Estimates, from a fitted model

# ML-estimated energy gap [electron volts]; ML-estimated formation enthalpy [eV per atom]; ML-estimated modulus of compression [GPa]; ML-estimated Debye temperature Θ_D [kelvin]; ML-estimated volume per atom [Å³]
BiAs₃(PbO₄)₃: 3.35, -1.43, 66, 263, 14.93
Si₀.₀₈C₀.₉₂ (No. 227): 4.62, 0.03, 387, 1907, 6.33
Ag₀.₀₀₀₁Cu₀.₀₀₉₉Bi₂TeSe₂: 0.29, -0.26, 41.5, 169, 30.0
C₀.₃N₀.₇: 3.89, 0.53, 12.0, 285, 12.53
BCo0.04LiO3Zn0.96: 3.22, -2.33, 87, 497, 9.98
Ca₃Ce₂TiO₉: 3.31, -3.52, 131, 483, 13.53
TbCd₃Ga₃SeS₈: 2.89, -1.07, 48.6, 239, 23.5
Ba₂Lu₄SiSe₈S₂: 2.26, -1.93, 55, 216, 25.8
LiNb₀.₁₇Ta₀.₈₃O₃: 4.20, -2.92, 133, 494, 10.59
BaTi₀.₃Zr₀.₇O₃: 3.55, -3.59, 152, 512, 14.11
InAs₀.₈₅N₀.₁₅: 0.31, -0.21, 66, 246, 25.9
Ga₀.₄Sb₁.₆Te₀.₁₅: 0.53, -0.13, 38.5, 204, 30.2
Ba₀.₅₇Ge₀.₄₃Se: 1.82, -1.42, 33.7, 196, 30.5
Eu₃Zn₆GaSb₇: 0.43, -0.56, 45.5, 206, 26.4
CaTb₂Se₄: 2.15, -2.16, 59, 226, 26.5
RbBr₀.₁Cl₀.₉: 7.84, -2.23, 16.5, 164, 36.3
LaIn3Te6: 0.69, -0.76, 32.6, 172, 32.9
Al₀.₉₃B₀.₀₇As: 2.06, -0.53, 79, 390, 22.0
Ca₃Cd₃Ge₂Cl₂₀: 4.79, -1.70, 19.8, 194, 26.9
H0.6F0.4IO3: 3.57, -0.52, 23.6, 234, 13.64
Cs₆MgO₄: 2.33, -1.54, 24.2, 140, 27.5
Mn₀.₀₃TePb₀.₉₇: 0.34, -0.36, 40.8, 167, 32.9
Ba2AlTaO6: 4.58, -3.40, 171, 482, 12.80
Rb3Sm(AsS4)2: 2.25, -1.08, 18.3, 183, 29.1